Machine-learning estimates, not calculations

Pm-3m SmRh(100) on an I4/mcm Mo5Ge3(100) substrate
functional: surrogate r2SCAN+rVV10
W_sep: 3.68 J m⁻²

R-3m NaTmS2(0001) on a Fdd2 gold(III) oxide (100) substrate
functional: surrogate r2SCAN+rVV10
W_sep: 1.79 J m⁻²

P4/mmm MnPd(110) on a Fd-3m YIr2(110) substrate
functional: surrogate r2SCAN+rVV10
W_sep: 3.59 J m⁻²

P63/mmc osmium(10-11) on a C2/c calcium dialuminate (110) substrate
functional: surrogate r2SCAN+rVV10
remark: this method failed a lab check: work of separation
W_sep: 1.94 J m⁻²

Pb(001) on N-ended TaN(0001) (tungsten carbide structure)
functional: surrogate r2SCAN+rVV10
remark: this method has passed no lab check, and failed one on pairs that react
W_sep: 1.55 J m⁻²

P63/mmc K3Bi(0001) on Pnnm InS(010)
functional: surrogate r2SCAN+rVV10
W_sep: 0.68 J m⁻²

Fd-3m LaNi2(100) on a P63/mmc titanium(10-11) substrate
functional: surrogate r2SCAN+rVV10
W_sep: 3.5 J m⁻²

I4/mmm MoSi2(001) on Pnma SrHfO3(001)
functional: surrogate r2SCAN+rVV10
remark: this method failed a lab check: work of separation
W_sep: 1.78 J m⁻²

P4/mbm Ta3B2(100) on a Fm-3m Co2MnAl(100) substrate
functional: surrogate r2SCAN+rVV10
W_sep: 5.11 J m⁻²

Pca21 ZrO2(100) on R-3 MnTiO3(10-14)
functional: surrogate r2SCAN+rVV10
W_sep: 1.85 J m⁻²

Fm-3m lanthanum(100) on a P63/mmc strontium(10-10) substrate
functional: surrogate r2SCAN+rVV10
W_sep: 1.08 J m⁻²

I4/mmm indium(001) on a P6/mmm LaZn5(10-10) substrate
functional: surrogate r2SCAN+rVV10
W_sep: 1.9 J m⁻²

Pm-3m LaPb3(100) on a P-3m1 Li2CeP2(0001) substrate
functional: surrogate r2SCAN+rVV10
remark: this method failed a lab check: work of separation
W_sep: 0.91 J m⁻²

I4/mcm Ni2B(110) on Fm-3m Li2S(111)
functional: surrogate r2SCAN+rVV10
remark: this method failed a lab check: work of separation
W_sep: 1.74 J m⁻²

Fddd titanium disilicide (010) on a R-3m Sb2Te2Se(0001) substrate
functional: surrogate r2SCAN+rVV10
remark: this method failed a lab check: work of separation
W_sep: 0.69 J m⁻²

yttrium(0001) in contact with silica(111) (α-cristobalite type)
functional: surrogate r2SCAN+rVV10
remark: this method failed a lab check: a work of adhesion's change between two substrates
W_sep: 2.09 J m⁻²

R-3m molybdenum diboride (10-14) on a Pnma cobalt monoboride (001) substrate
functional: surrogate r2SCAN+rVV10
W_sep: 4.38 J m⁻²

Fm-3m hafnium oxide (111) on an I-42d copper aluminum disulfide (101) substrate
functional: surrogate r2SCAN+rVV10
W_sep: 1.4 J m⁻²

P6/mmm hafnium diboride (0001) on an Im-3m niobium(110) substrate
functional: surrogate r2SCAN+rVV10
W_sep: 6.73 J m⁻²

Fddd TiSi2(010) on Pbcn FeAl3Si2(110)
functional: surrogate r2SCAN+rVV10
W_sep: 2.67 J m⁻²

Pm-3m TbZn(100) on a Pmc21 AlInN2(100) [wurtzite (11-20)] substrate
functional: surrogate r2SCAN+rVV10
remark: this method failed a lab check: work of separation
W_sep: 3.08 J m⁻²

P213 RhSi(100) on Fm-3m Cu(100)
functional: surrogate r2SCAN+rVV10
W_sep: 2.92 J m⁻²

P-3m1 tantalum hemicarbide (10-10) on a Pnma dicalcium silicide (001) substrate
functional: surrogate r2SCAN+rVV10
remark: this method failed a lab check: work of separation
W_sep: 2.85 J m⁻²

Pm-3m LuPd(100) on a R-3c aluminum fluoride (01-12) substrate
functional: surrogate r2SCAN+rVV10
remark: this method failed a lab check: work of separation
W_sep: 1.27 J m⁻²